README: all listed values are machine-learned estimates of what the stated method would give and should not be cited as calculations or measurements. Some random noise has been added.

In ML-estimated r2SCAN, the bulk-to-interface segregation energy associated with the S_Si substitutional defect at the Si(111) face beneath a layer of PtGe (remark: an idealized interface) is -1.9 eV.
Density functional theory with ML-estimated r2SCAN puts the interfacial work of separation (both surfaces relaxed, impurity retained by the one that binds it more strongly) for B-ended CuAl2-type Mo2B(001) covered first with 14.2 P atoms per square nanometre and then with In(101) (remark: not checked against measurements) at about 0.41 J/m².
Based on ML-estimated HSE06, the defect-defect binding energy for the nearest-neighbour configuration of the Ta_In substitutional defect and C substituting for O in bixbyite In2O3 (remark: all defects neutral) is estimated at 1.60 eV.
For the neutral binding energy (referenced to the two isolated neutral defects, positive if pairing is favoured) for the first-neighbour pair formed by Ca on the Si sublattice and a single Sn atom replacing Si in silicon, the ML-estimated HSE06 value is about 0.2 eV.
If you need the pair binding energy (neutral charge states, negative if unbound) for the first-neighbour pair formed by an interstitial Zn atom and the Ba_Sn substitutional defect in rutile SnO2, ML-estimated HSE06 gives 4.76 eV.
Q: What is the ML-estimated HSE06 defect binding energy (pair and separate parts all uncharged, positive means bound) for a pair of adjacent defects in GaP (F-43m) comprising Zn occupying one Ga site and Na occupying one Ga site? A: 0.5 eV.
The ML-estimated HSE06 number for the pair binding energy of Ba at a site normally held by Zn with Sn substituting for Zn as its nearest neighbour in wurtzite ZnO (remark: all defects neutral) is about 1.0 eV.
Estimated interstitial-to-cluster binding energy for the defect in Si made by adding an interstitial W atom to a complex of one vacancy and four Zn on adjoining lattice sites (remark: all defects neutral) (ML-estimated HSE06): about 2.07 eV.
For the interfacial work of separation (both surfaces relaxed, impurity retained by the one that binds it more strongly) of the Pt(111)/scheelite-type SrMoO4(001) interface after the addition of 5.7e14 Zr atoms per square centimetre (remark: not checked against measurements), ML-estimated r2SCAN yields 1.08 J/m².
The ML-estimated HSE06 functional places the binding energy (cost of moving the two defects far apart, all species neutral) for an extra Ru atom between lattice sites next to an extra Ru atom between lattice sites in germanium at about 1.13 eV.
For reference, the ML-estimated HSE06 pair binding energy (energy of the isolated neutral defects minus that of the neutral pair) for a pair of adjacent defects in monolayer MoS2 comprising one Ag atom adsorbed on the sheet and a vacancy on the S sublattice is 2.6 eV.
